Machine-learning estimates, not calculations

At the ML-estimated HSE06 level, the Na_i defect in the first coordination shell of a single Si atom replacing O in monoclinic HfO2 shows a binding energy (positive if they attract) (Fermi level at the conduction band's bottom) of 0.51 eV.